compound & functional & remark & formation energy [eV/atom] \\
\hline
amorphous Si74Ta20Mg6 oxynitride with 40% N & ML-DFT-r2SCAN & a learned potential made the glass & -2.07 \\
amorphous Si–Y–O (19.8 at.% Si, 16.2 at.% Y and 64 at.% O) & ML-DFT-r2SCAN & a learned potential made the glass & -3.33 \\
amorphous Ta56Si41Sr3 oxide & ML-DFT-r2SCAN & a learned potential made the glass & -2.95 \\
amorphous Si79Ta21 oxide & ML-DFT-r2SCAN & a learned potential made the glass & -2.93 \\